Estimated by a model fitted to DFT

ML-predicted r2SCAN+rVV10 run on film of Cu(001) on Pd2Si(0001) (remark: this method has passed no lab check, and failed one on pairs that react) finished: interface separation energy = 2.9 J/m²
ML-predicted r2SCAN+rVV10 run on Sr(0001)/Ti(0001) stack finished: work of separation per unit area = 1.8 J/m²
ML-predicted r2SCAN+rVV10 run on Pm-3m ErMg(110) on I4/mmm Ba2ZrO4(110) (remark: this method failed a lab check: work of separation) finished: work of separation per unit area = 1.6 J/m²
ML-predicted r2SCAN+rVV10 run on V2AlC(0001)/Rb2S3(100) stack (remark: this method failed a lab check: work of separation) finished: work of separation per unit area = 2.6 J/m²
ML-predicted r2SCAN+rVV10 run on PrHg(110)/Rb2Se3(010) stack (remark: this method failed a lab check: work of separation) finished: work of separation per unit area = 1.3 J/m²
ML-predicted r2SCAN+rVV10 run on P-6m2 WC(10-10) on I41/a BaWO4(001) (remark: this method failed a lab check: work of separation) finished: work of separation per unit area = 0.5 J/m²
ML-predicted r2SCAN+rVV10 run on KHgF3(100)/rhombohedral LaAlO3(10-14) stack finished: work of separation per unit area = 2.5 J/m²
ML-predicted r2SCAN+rVV10 run on YIr2(110)/NbB2(10-11) stack finished: work of separation per unit area = 3.8 J/m²
ML-predicted r2SCAN+rVV10 run on YSi(010)/Ag2F(01-11) stack finished: work of separation per unit area = 2.6 J/m²
ML-predicted r2SCAN+rVV10 run on SrHg(100)/ScSe(100) stack finished: work of separation per unit area = 1.1 J/m²
ML-predicted r2SCAN+rVV10 run on NbAs2(20-1)/PdTe2(0001) stack finished: work of separation per unit area = 1 J/m²
ML-predicted r2SCAN+rVV10 run on Ti(0001)/PdHg(101) stack finished: work of separation per unit area = 3.7 J/m²
ML-predicted r2SCAN+rVV10 run on Ta3B2(100)/MgPd(100) stack finished: work of separation per unit area = 4.6 J/m²
ML-predicted r2SCAN+rVV10 run on Co2MnSi(110)/CuBr(110) stack (remark: this method failed a lab check: work of separation) finished: work of separation per unit area = 1.3 J/m²
ML-predicted r2SCAN+rVV10 run on ScPO4(100)/CaMoO4(112) stack finished: work of separation per unit area = 0.6 J/m²
ML-predicted r2SCAN+rVV10 run on CdGeAs2(100)/ZnTe(110) stack finished: work of separation per unit area = 0.4 J/m²